Surrogate-model predictions

Compound	Theory	Remark	Result
tetragonal MgF₂ (110)/trigonal CaO₂H₂ (0001) interface	surrogate r²SCAN+rVV10	-	separation work 0.3 J/m2
orthorhombic Ir₂Si (001)/cubic Pd (100) interface	surrogate r²SCAN+rVV10	-	separation work 3.7 J/m2
orthorhombic ZrPtGe (100)/orthorhombic FeAs₂ (010) interface	surrogate r²SCAN+rVV10	this method failed a lab check: work of separation	separation work 3.1 J/m2
cubic LuPd (110)/HfO₂ (100) (Pca2₁) interface	surrogate r²SCAN+rVV10	this method failed a lab check: work of separation	separation work 1.8 J/m2
cubic LiZnN (110)/orthorhombic Sr₃SiO (100) interface	surrogate r²SCAN+rVV10	-	separation work 1.3 J/m2
cubic Ti₃AlN (100)/cubic Fe₃Si (110) interface	surrogate r²SCAN+rVV10	-	separation work 3.7 J/m2
Ia-3 Dy2O3(110) on Pm-3m LaAlO3(110)	surrogate r²SCAN+rVV10	-	separation work 1.7 J/m2
monoclinic Ni₃Sn₄ (001)/cubic BaNbO₃ (100) interface	surrogate r²SCAN+rVV10	-	separation work 1.6 J/m2
tetragonal CuAu (101)/orthorhombic GaO₂H (100) interface	surrogate r²SCAN+rVV10	this method failed a lab check: work of separation	separation work 0.9 J/m2
cubic K (110)/hexagonal Ti₂GaC (101̄0) interface	surrogate r²SCAN+rVV10	-	separation work 0.7 J/m2
film of Fe (110) on NbC (110)	surrogate r²SCAN+rVV10	this method has passed no lab check, and failed one on pairs that react	ideal work of separation (W_sep) 4.5 J/m2
Fd-3m ZnGa2O4(100) on P63/mmc MgMoN2(10-12)	surrogate r²SCAN+rVV10	-	separation work 2.2 J/m2
hexagonal AuSn (101̄0)/monoclinic CaAl₄O₇ (100) interface	surrogate r²SCAN+rVV10	this method failed a lab check: work of separation	separation work 0.7 J/m2
F-43m AlSb(111)B on Pnma BaI2(001)	surrogate r²SCAN+rVV10	-	separation work 0.4 J/m2
cubic ScSe (100)/cubic CsPbF₃ (100) interface	surrogate r²SCAN+rVV10	this method failed a lab check: work of separation	separation work 0.5 J/m2
cubic MgAu (110)/orthorhombic Bi₂SiO₅ (100) interface	surrogate r²SCAN+rVV10	this method failed a lab check: work of separation	separation work 1.7 J/m2
tetragonal Ni₂B (110)/orthorhombic Ag₂O₃ (110) interface	surrogate r²SCAN+rVV10	this method failed a lab check: work of separation	separation work 4.2 J/m2
tetragonal HfO₂ (001)/orthorhombic Ag₃PSe₄ (110) interface	surrogate r²SCAN+rVV10	-	separation work 0.4 J/m2
orthorhombic SrNbO₃ (101)/tetragonal TaAs (001) interface	surrogate r²SCAN+rVV10	-	separation work 3.2 J/m2
hexagonal Hf₅Ge₃ (0001)/rhombohedral Ba₂PCl (011̄2) interface	surrogate r²SCAN+rVV10	this method failed a lab check: work of separation	separation work 1.2 J/m2
hexagonal V₂AlC (0001)/cubic Nb₃Pt (111) interface	surrogate r²SCAN+rVV10	-	separation work 4.6 J/m2
cubic Al (100)/orthorhombic ScSi (111) interface	surrogate r²SCAN+rVV10	-	separation work 1.9 J/m2
orthorhombic TiP₂S₆ (100)/tetragonal ZnAl₂Se₄ (100) interface	surrogate r²SCAN+rVV10	-	separation work 0.3 J/m2
Pbcn Mo2C(010) on P4/mmm MnIr(110)	surrogate r²SCAN+rVV10	-	separation work 4.4 J/m2